{"formula": "amorphous 46.2In2O3–21.8Ga2O3–20.2ZnO–11.8HfO2 (mol%)", "xc": "ML-r2SCAN", "remark": "a learned potential made the glass", "static relative permittivity": 15}
{"formula": "amorphous Si0.82Ba0.18O0.302N1.012", "xc": "ML-r2SCAN", "remark": "a learned potential made the glass", "static relative permittivity": 10}
{"formula": "amorphous Si71Ca29 oxynitride with 19% N", "xc": "ML-r2SCAN", "remark": "a learned potential made the glass", "static relative permittivity": 8}
{"formula": "amorphous Hf96Pd4 oxide", "xc": "ML-r2SCAN", "remark": "a learned potential made the glass", "static relative permittivity": 19}
{"formula": "amorphous Na16Sb13Se54Te17", "xc": "ML-r2SCAN", "remark": "a learned potential made the glass", "static relative permittivity": 21}
{"formula": "amorphous La0.52Si0.38Mg0.1O1.152N0.325", "xc": "ML-r2SCAN", "remark": "a learned potential made the glass", "static relative permittivity": 18}
{"formula": "amorphous 50In2O3–41.3SnO2–8.7La2O3 (mol%)", "xc": "ML-r2SCAN", "remark": "a learned potential made the glass", "static relative permittivity": 17}
{"formula": "amorphous Si54La30Ba16 oxide", "xc": "ML-r2SCAN", "remark": "a learned potential made the glass", "static relative permittivity": 12}